Estimated by a model fitted to DFT

We ran ML-predicted r2SCAN+rVV10 on Sr3SiO(010) (Pnma) on top of CdS(11-20) (P6_3mc) and found that its work of separation is 1.2 J/m².
We ran ML-predicted r2SCAN+rVV10 on MgF2(100) (P4_2/mnm) on top of Ca4Bi2O(001) (I4/mmm) and found that its work of separation is 0.8 J/m².
When Ti5Si4(100) (P4_12_12) on top of Co2FeAl(111) (Fm-3m) is calculated with ML-predicted r2SCAN+rVV10, the work of separation is 4.7 J/m².
When Y2C3(110) (I-43d) on top of ZrAl3(001) (I4/mmm) is calculated with ML-predicted r2SCAN+rVV10, the work of separation is 2.3 J/m².
We ran ML-predicted r2SCAN+rVV10 on Ni3P(110) (I-4) on top of CaMg2Sb2(0001) (P-3m1) (remark: this method failed a lab check: work of separation) and found that its work of separation is 1.6 J/m².
We ran ML-predicted r2SCAN+rVV10 on Au(110) (Fm-3m) on top of In(101) (I4/mmm) and found that its work of separation is 2.1 J/m².
When Pc Ag2ZnSiO4(010) on Fm-3m K2SnCl6(100) is calculated with ML-predicted r2SCAN+rVV10, the work of separation is 0.4 J/m².
When In(110) (I4/mmm) on top of Ni3S2(01-12) (R32) is calculated with ML-predicted r2SCAN+rVV10, the work of separation is 2 J/m².